README: all listed values are machine-learned estimates of what the stated method would give and should not be cited as calculations or measurements. Some random noise has been added.

Going by ML-predicted HSE06, the interstitial trapping energy for the dopant-decorated vacancy Zn4V in germanium after capturing the Cl_i defect (remark: all defects neutral) should be about 5.3 eV.
For La occupying one Si site directly beside the Pt_Si substitutional defect in Si, the complex binding energy (sum of the two neutral formation energies minus that of the neutral pair) at the ML-predicted HSE06 level of theory is 1.92 eV.
In the ML-predicted r2SCAN description of an extra Pt atom between lattice sites at the interface that Si(001) forms with NbGe2 (remark: an idealized interface), the segregation energy per atom (most stable interface position minus a position inside the semiconductor) is -1.9 eV.
Using ML-predicted r2SCAN, we find that the work of separation for Sn(100) on rock salt-type LiF(001) with 0.62 ML of Cl where the two meet (remark: not checked against measurements) is about 0.0 J/m².
The ML-predicted HSE06 prediction for the defect-defect binding energy of the nearest-neighbour configuration of interstitial Nb and one S atom in place of a host O atom in rutile TiO2 (remark: all defects neutral) is about 0.9 eV.
The segregation energy (energy change on moving the dopant from inside the semiconductor to its most stable interface site) obtained with ML-predicted r2SCAN for a single Ni interstitial at the junction of NiSi2 and Ge(111) (remark: an idealized interface) is about -1.5 eV.
Applied to a film of Fe(110) on O-ended delafossite-type PdCoO2(0001) with O impurities at 4.4e14 cm⁻² at the interface (remark: this method has passed no lab check, and failed one on pairs that react), ML-predicted r2SCAN+rVV10 gives the relaxed work of separation as about 2.57 J/m2.
What does ML-predicted HSE06 give for the incremental interstitial binding energy of Si (Fd-3m) containing one Ru atom in an interstitial position attached to the vacancy-centred Sb2V cluster (remark: all defects neutral)? about 2.85 eV.
Note that the ML-predicted r2SCAN segregation energy (minimum dopant energy over interface sites minus its energy within the semiconductor) for an extra C atom between lattice sites where WGe2 meets Si(110) (remark: an idealized interface) is -1.5 eV.
Using ML-predicted HSE06, we find that the neutral binding energy (referenced to the two isolated neutral defects, positive if pairing is favoured) for the Zr_i defect next to As on the N sublattice in cubic BN is -0.3 eV.
Next is a single Zr interstitial at the boundary between Si(111) and a film of PdCoO2 (remark: an idealized interface), where ML-predicted r2SCAN puts the interfacial segregation energy (energy at the preferred interface site, taking the semiconductor interior as zero) at about -3.2 eV.
Estimated interfacial work of separation for Pd(111) bonded to corundum-type In2O3(11-20) with 0.86 ML of B in between (remark: not checked against measurements) (ML-predicted r2SCAN): 1.7 J/m².
ML-predicted r2SCAN | Cr at an interstitial site sitting between the CaGe (CrB type) film and the Si(110) surface (remark: an idealized interface) | interfacial dopant segregation energy | -1.0 eV
Evaluating the neutral complex binding energy for Li occupying one Sn site in the first coordination shell of the Pd interstitial in litharge-type SnO with ML-predicted HSE06 gives about 0.8 eV.
For a system consisting of silicon containing a single Li interstitial attached to a dopant-vacancy complex of composition P3V, the ML-predicted HSE06 trap binding energy (last interstitial only, all species neutral, positive if trapped) is about 2.4 eV.
Density functional theory with ML-predicted HSE06 puts the association energy (energy released on pairing, with all species neutral) for the nearest-neighbour pair of the Al-on-Si substitution and the Ru interstitial in Si (Fd-3m) at 1.62 eV.
Turning to an interface between ScGa and SiGe(001) containing an interstitial Al atom (remark: an idealized interface), the ML-predicted r2SCAN energy of segregation (dopant at the optimal interface site minus dopant in the semiconductor) amounts to -1.0 eV.
